Estimates, from a fitted model

Each compound, then its ML-estimated elastic constant C11 [GPa]
Ag2SeBr6 = 27.5
Cs2ILuCl6 = 26.7
CaSn2Cl10 = 21.5
Zr0.9Hf0.1 (P63/mmc) = 144
Pt2K7Br11 = 21.6
Sn12Al4La = 83
NiCrGa = 231
InZnBa = 54